A fitted model's guesses for real and hypothetical materials (not calculations).

Formula; Space group; System; Method; Remark; Result
ML antimonene contacted by Td-WTe2; -; -; ML-r2SCAN+rVV10 with HSE06 band edges; this method failed a lab check; barrier height ΦBn 1.32 eV
MoSi2 on diamond(001); -; -; ML-r2SCAN meta-GGA; -; specific interfacial energy 4.58 J/m²
amorphous Sn0.8Al0.2O1.9 on monolayer WS2; -; -; ML-r2SCAN with hybrid band edges; "a learned potential made the glass; this method failed a lab check"; ΔEc (Sn0.8Al0.2O1.9 relative to WS2) -1.48 eV
interface between RhBi and InGaP2(001); -; -; ML-r2SCAN meta-GGA; -; specific interfacial energy 0.38 J/m²
C15H13NO3; I222; -; ML-r2SCAN+rVV10; -; formation energy from the elements -0.17 eV/atom
AlF3(10-14)/Bi2Se3(0001); -; -; ML-r2SCAN+rVV10; this method failed a lab check; W_sep 0.17 J/m²
In0.1875Ga0.8125As0.6875Sb0.3125/In0.6875Al0.3125As on GaAs0.25P0.75(110); -; -; ML-HSE06 + SOC; this method failed a lab check; ΔEv (In0.1875Ga0.8125As0.6875Sb0.3125 relative to In0.6875Al0.3125As) 0.47 eV
Be0.5Hf0.5O1.09N0.27/Ge7Sn interface; -; -; ML-r2SCAN with hybrid band edges; "a learned potential made the glass; this method failed a lab check"; ΔEc (Be0.5Hf0.5O1.09N0.27 relative to Ge7Sn) 3.01 eV
Ba3Ti16H14O40; Cc; -; ML-r2SCAN+rVV10; -; predicted bandgap 2.80 eV
Eu2B5O9Cl; P-3m1; -; ML-r2SCAN meta-GGA; -; average lattice thermal conductivity κL at room temperature without isotope scattering (Boltzmann transport equation, r2SCAN) 3.5 W/mK
K4F; Pm-3m; (211) surface; ML-r2SCAN meta-GGA; -; workfunction 2.16 eV
interface between Mo3Si and GaN(000-1); -; -; ML-r2SCAN meta-GGA; -; specific interfacial energy 1.76 J/m²
Fm-3m HfB12(110) on F-43m BN(110); -; -; ML-r2SCAN+rVV10; this method failed a lab check; W_sep 2.12 J/m²
Ni3SnGe; P-6m2; (10-10) surface; an ML model of the study of adsorption in HSE06 (starting from r2SCAN's structures); -; OH adsorption energy (HSE06) -0.03 eV
SnO2-SiO2-WO3-ZrO2 glass (molar ratio 76:9:8:7); -; -; ML-r2SCAN+rVV10; a learned potential made the glass; volumetric mass density 6.12 g/cm3
Rb2TaCl6; I4/mmm; -; ML-r2SCAN+rVV10; -; me* 2.31 m_0
BiMn2O6; P-31m; V(O)^0, in the oxygen-rich limit; ML-r2SCAN meta-GGA; -; E_f 2.06 eV
Na7Mg7Sb56Mo7C2; P-3m1; (0001) surface; ML-r2SCAN meta-GGA; -; surface energy γ 0.22 J/m²
Ge5Si11; Cm; V(Ge); ML-r2SCAN with HSE06 band edges; further charges may be stable; (0/1−) acceptor level above the valence band 0.60 eV
Sn4InAl5S12; P3m1; -; ML-HSE06 hybrid DFT; -; predicted bandgap 1.76 eV
Rb2BaCdSb2; Pmc2_1; Rb_Cd + Cd_Rb antisite pair, charge: 0; ML-r2SCAN+rVV10; -; ΔE for site exchange of a nearby atom pair 1.33 eV
TbAs3Se6; P2_1/m; Nd(i); an ML model of the study of a defect (r2SCAN+rVV10, against HSE06's band edges); further charges may be stable; defect formation energy E_f (EF at midgap, most favorable chemical potentials) 2.69 eV
ZrTaO4F; P2221; -; ML-r2SCAN meta-GGA; -; predicted bandgap 3.97 eV
ScPd on Si(111), with segregated Ir; -; -; ML-r2SCAN with HSE06 band edges; this method failed a lab check; barrier height ΦBn 0.32 eV